Si0.09375Ge0.90625/Si0.96875Ge0.03125 on Si(001) / ML-HSE06 + spin-orbit coupling (remark: this method failed a lab check) / valence band offset (first layer relative to the second layer) 0.92 eV